Surrogate-model predictions

With estimated HSE06, we obtain for the Cr_i defect with the Ni interstitial as its nearest neighbour in 4H-SiC a binding energy (positive if they attract) (Cr_i(0) + Ni_i(0) → Cr_i–Ni_i(0)) of 1.06 eV.
Calculations on C on O's site next to interstitial F in α-Al2O3 with ML-predicted HSE06 yield a binding energy (positive if they attract) (C_O(-1) + F_i(-1) → C_O–F_i(-2)) of -0.17 eV.
With ML-estimated HSE06, we obtain for lithium at a zinc site next to a F_i interstitial in wurtzite ZnO an energy lowering upon pairing, Li_Zn(-1) + F_i(-1) → Li_Zn–F_i(-2) of -0.25 eV.
With ML-estimated HSE06, we obtain for the Mo_Zr-Li_i pair in monoclinic ZrO2 [P21/c] a binding energy (positive if they attract) (between neutral defects) of 1.02 eV.
Calculations on the Sn_Si-V_Si pair in orthorhombic NiSi with ML-predicted r2SCAN yield a migration barrier of 1.85 eV.
With ML-HSE06, we obtain for carbon substituting for oxygen next to substitutional manganese on the titanium sublattice in anatase TiO2 a binding energy for C_O(+1) + Mn_Ti(-1) → C_O–Mn_Ti(0) of 0.86 eV.
With ML-estimated HSE06, we obtain for a substitutional Te atom neighboring a vanadium interstitial in diamond cubic Si (remark: shallow levels aren't counted) a transition level above valence band (+1/0) of 1.05 eV.
With ML-predicted r2SCAN, we obtain for the +3 state of the Sc interstitial in C [Fd-3m] (diamond-cubic) a migration barrier of 2.38 eV.
With surrogate HSE06, we obtain for the Li_Ga-V_Ga complex in β-Ga2O3 a binding energy for E_F pinned at the host's own trapped hole's level of 0.91 eV.
With ML-estimated HSE06, we obtain for the Te_O-Zr_Hf pair in polar orthorhombic HfO2 a neutral complex dissociation energy of 0.12 eV.
Calculations on an extra K atom between lattice sites next to the I-on-O substitution in bixbyite In2O3 with ML-HSE06 yield a binding energy (attraction positive) for I_O(+1) + K_i(+1) → I_O–K_i(+2) of -0.25 eV.
With estimated HSE06, we obtain for Cr interstitial in charge state +2 in AlN (wurtzite) a hopping barrier for long-range diffusion of 2.43 eV.
With ML-HSE06, we obtain for N substituting for Ge next to one Bi atom in place of a host Ge atom in α-Ge a binding energy when E_F lies at the valence band's top of 0.63 eV.
Calculations on S_O + V_O complex [-2] in SiO2 [P3221] (α-quartz) with ML-predicted HSE06 yield a kinetic barrier to long-range diffusion of 5.35 eV.
Calculations on interstitially diffusing W in charge state +3 in bixbyite Y2O3 with ML-predicted r2SCAN yield a kinetic barrier to long-range diffusion of 2.16 eV.
With ML-HSE06, we obtain for the first-neighbour pair formed by one C atom in place of a host O atom and Ta at a site normally held by Ge in quartz-type GeO2 (remark: shallow levels aren't counted) a thermodynamic +4/+3 level above the valence band of 0.58 eV.